Surrogate-model predictions

Task: estimate the ML-predicted r2SCAN+rVV10 result for the GaAs(100)/Ca3Ti2O7(100) interface.
Answer: work of separation W_sep 1.24 J m⁻²